Surrogate-model predictions

Task: estimate the surrogate r²SCAN+rVV10 result for Pnma NdGaO3(100) on Pnma GdScO3(100).
Answer: work of separation 3.21 J/m²

Task: estimate the surrogate r²SCAN+rVV10 result for rhombohedral SrCN2(01-12) with a tetragonal Pd4S(100) overlayer (remark: this method failed a lab check: work of separation).
Answer: work of separation 1.16 J/m²

Task: estimate the surrogate r²SCAN+rVV10 result for tetragonal Dy2O2Te(103) with a monoclinic In6S7(100) overlayer.
Answer: work of separation 0.93 J/m²

Task: estimate the surrogate r²SCAN+rVV10 result for P42/mnm SnO2(100) on Pnma SrCaGe(001).
Answer: work of separation 2.01 J/m²

Task: estimate the surrogate r²SCAN+rVV10 result for GdFeO3-type SrRuO3(100) with a hexagonal YSi2(10-11) overlayer.
Answer: work of separation 2.18 J/m²

Task: estimate the surrogate r²SCAN+rVV10 result for cubic VN(100) with an orthorhombic Mo2C(101) overlayer.
Answer: work of separation 3.31 J/m²

Task: estimate the surrogate r²SCAN+rVV10 result for Pnnm Pd2B(010) on Pm-3m TbZn(100).
Answer: work of separation 3.38 J/m²

Q: What does surrogate r²SCAN+rVV10 give for Fm-3m Ni(111) on Fm-3m Pb(110)?
A: The work of separation is 2.3 J/m².

Task: estimate the surrogate r²SCAN+rVV10 result for α-CaF2(111) with a γ-Ni(110) overlayer (remark: this method failed a lab check: work of separation).
Answer: work of separation 0.84 J/m²

Task: estimate the surrogate r²SCAN+rVV10 result for tetragonal TiAlN2(001) [rock salt (100)] with a tetragonal Mo3B2(201) overlayer.
Answer: work of separation 2.91 J/m²

Task: estimate the surrogate r²SCAN+rVV10 result for rhombohedral Ca2PI(10-14) with a half-Heusler DyNiSb(110) overlayer.
Answer: work of separation 0.84 J/m²

Q: What does surrogate r²SCAN+rVV10 give for cubic HfC(100) with a monoclinic Pt5Se4(001) overlayer?
A: The work of separation is 1.56 J/m².

Q: What does surrogate r²SCAN+rVV10 give for cubic YH2(111) with a cubic ThN(100) overlayer?
A: The work of separation is 1.17 J/m².

Task: estimate the surrogate r²SCAN+rVV10 result for cubic V3Si(100) with a body-centered tetragonal Pa(110) overlayer.
Answer: work of separation 3.88 J/m²

Task: estimate the surrogate r²SCAN+rVV10 result for rhombohedral RbSmSe2(10-14) with a trigonal HfS2(0001) overlayer.
Answer: work of separation 0.35 J/m²

Q: What does surrogate r²SCAN+rVV10 give for I41/amd Sn(110) on P63/mmc Be(10-11)?
A: The work of separation is 1.64 J/m².

Task: estimate the surrogate r²SCAN+rVV10 result for rosiaite-type PbSb2O6(10-11) with a TiO2(101) [I4_1/amd] overlayer.
Answer: work of separation 1.12 J/m²

Task: estimate the surrogate r²SCAN+rVV10 result for tetragonal CdAs2(100) with a hexagonal MoP(0001) overlayer (remark: this method failed a lab check: work of separation).
Answer: work of separation 3.19 J/m²

Q: What does surrogate r²SCAN+rVV10 give for face-centered cubic Rh(111) with a hexagonal Zr5Al3C(0001) overlayer?
A: The work of separation is 4.87 J/m².

Q: What does surrogate r²SCAN+rVV10 give for rhombohedral PdCoO2(01-12) with a tetragonal Pt2Si(112) overlayer?
A: The work of separation is 1.94 J/m².

Q: What does surrogate r²SCAN+rVV10 give for hexagonal TaS2(0001) with a tetragonal Nb5Se4(110) overlayer?
A: The work of separation is 0.8 J/m².

Q: What does surrogate r²SCAN+rVV10 give for cubic Mo3Si(111) with an orthorhombic YGe3(001) overlayer?
A: The work of separation is 3.54 J/m².

Task: estimate the surrogate r²SCAN+rVV10 result for cubic Ba2MgWO6(110) with a cubic YPt3(110) overlayer (remark: this method failed a lab check: work of separation).
Answer: work of separation 1.82 J/m²

Q: What does surrogate r²SCAN+rVV10 give for orthorhombic Ba5Sb4(100) with a cubic ScSb(100) overlayer (remark: this method failed a lab check: work of separation)?
A: The work of separation is 0.79 J/m².